These notes report only estimates from a machine-learned model of what the named methods would give, not calculations or measurements. Some random noise has been added.

Estimated work of separation after relaxation for the interface between TiN(001) and Mo₂C(111) containing 12.2 atoms of boron per square nanometre (remark: this method has passed no lab check, and failed one on pairs that react) (estimated r2SCAN+rVV10): 1.7 J/m^2.
Estimated HSE06 predicts the pair binding energy (neutral pair from neutral constituents, positive means attraction) for C on F's site next to interstitial Ru in CaF2 (Fm-3m) to be 7.1 eV.
For the relaxed separation work (lower of the values for leaving the impurity on the film or on the substrate) of an overlayer of Os(0001) on ZnO(101̄0) with boron at 1/4 monolayer coverage at the buried interface (remark: this method failed a lab check: a work of adhesion's change between two substrates), estimated r2SCAN+rVV10 yields 2.7 J/m^2.
Result for the Ba_{Ge}–Feᵢ pair in quartz-type GeO₂, estimated HSE06 level, pair binding energy (> 0 is attractive) for neutral pair from neutral constituents: 7.39 eV.
Within estimated HSE06, the binding energy of the added interstitial for one nickel atom in an interstitial position attached to a dopant-vacancy complex of composition S4V in diamond cubic elemental silicon (Fd-3m) (remark: all defects neutral) comes to about 0.6 eV.
With the estimated HSE06 functional, the binding energy of the complex for neutral pair from neutral constituents (energy cost of separating the pair) for a vacant zirconium site paired with interstitial zinc in monoclinic zirconium dioxide works out to about 8.37 eV.
Estimated r²SCAN | the Ga_Si substitutional defect sitting between the V₂B₃ film and the Si(100) surface (remark: an idealized interface) | dopant segregation energy | -1.1 eV
In the case of the Fe-Cr pair (FeGe–CrSi) in zinc blende SiGe (F-43m, no. 216, chemically ordered alloy), the binding energy (positive if they attract) (between neutral defects) from estimated HSE06 is 1.4 eV.
Here the impurity-modified work of separation for the Pt₃Sn(111)-on-Y₂Si₂O₇(110) interface carrying a sheet density of 1.3e15 hydrogen atoms per cm² (remark: this method failed a lab check: a work of adhesion's change between two substrates) is given by estimated r2SCAN+rVV10 as 0.75 J/m^2.
For KBr(110) coated with Be(0001), with 3.9e14 sulfur atoms per square centimetre at the boundary (remark: this method failed a lab check: a work of adhesion's change between two substrates), the estimated r2SCAN+rVV10 work of separation after relaxation is 0.4 J/m^2.
Estimated r2SCAN+rVV10 puts the relaxed work of separation (impurity left on the energetically preferred surface) for Pd(111)/BaO-terminated BaSnO₃(001) with an amount of sulfur equivalent to 0.53 ML between film and substrate (remark: this method failed a lab check: a work of adhesion's change between two substrates) at 0.77 J/m^2.
Applied to diamond cubic Si (Fd-3m) containing an extra platinum atom between lattice sites attached to the CV complex, estimated HSE06 gives the capture energy (drop in energy on adding one neutral interstitial to the neutral cluster) as 5.39 eV.
At the estimated HSE06 level, the binding energy E<sub>b</sub> (neutral defects, > 0 is attractive) for the Cu-As pair (CuSi–AsSi) in zinc-blende Si<sub>0.5</sub>Ge<sub>0.5</sub> (F-43m, modeled as an ordered alloy) is 1.2 eV.
The predicted relaxed interfacial work of separation for the interface between RuAl(110) and CaF₂(110) containing 10.8 atoms/nm² of chlorine (remark: not checked against measurements), using estimated r²SCAN, is 0.0 J/m^2.
